According to ML-RPBE, a Cu7Ni16Hf6(110) slab (space group #225) has a RPBE adsorption energy of CO of -2.12 eV.